Crystal; Symmetry; Method; Bulk modulus B0 [GPa]
cubic intermetallic La₅Ni₃; P2₁3; ML-r2SCAN+rVV10; 45.8
monoclinic Y₂Hf₄Sc₄P₅N₅; P2/c; ML-r²SCAN; 154
rhombohedral CsRb₃SrSn₃S₉; R3; ML-r2SCAN+rVV10; 21.4
cubic Zn₄OS₃; P-43m; ML-r²SCAN; 92
tetragonal intermetallic Sc₅Mg₄Zn; P4/mmm; ML-r²SCAN; 55
orthorhombic intermetallic MgAu₂In; Pmc2₁; ML-r²SCAN; 90
orthorhombic intermetallic Ni₂Pt₆Al; Cmm2; ML-r²SCAN; 237
cubic cerium osmium germanide CeOs₄Ge₁₂; Im-3; ML-r²SCAN; 138
MgIn6Sn5; Cmmm; ML-r²SCAN; 45.0
tetragonal sodium mercury selenide Na₂HgSe₁₆; P4₂/nbc; ML-r2SCAN+rVV10; 21.5
orthorhombic bismuth vanadium tantalum oxide BiVTaO₆; Cmm2; ML-r2SCAN+U; 172
Ho2CrO2S4; P-1; ML-r2SCAN+rVV10; 82
monoclinic Li₁₂Co₃SiPbO₁₂; P2₁; ML-r2SCAN+U; 82
LaY2Ga6Ni3; Cmcm; ML-r²SCAN; 100
tetragonal thallium strontium oxide Tl₂Sr₃O₆; I4/mmm; ML-r²SCAN; 97
cubic intermetallic CuNiHf₂; Fm-3m; ML-r²SCAN; 153